Crystal, Symmetry, Theory, Result
Th3Mg3NbAl6Ir5, "Cmmm, orthorhombic", ML-DFT-r2SCAN, LSPR quality factor −ε′/ε″ (λ = 633 nm) 0.1
SrCu2Ti2, "Cmcm, orthorhombic", ML-DFT-r2SCAN, volume 20 Å^3/atom